According to ML-r2SCAN with HSE06 band edges, F on O's site in ZnIn2O4 [Fd-3m] (in the growth that favours it most) (remark: further charges may be stable) has a formation energy with Fermi level in mid gap of -1.33 eV.

At the ML-r2SCAN with HSE06 band edges level, a P vacancy defect in monoclinic SnP2S6 [Pm, #6] (in the growth regime where the defect forms most readily) (remark: further charges may be stable) shows a formation energy with Fermi level in mid gap of 1.64 eV.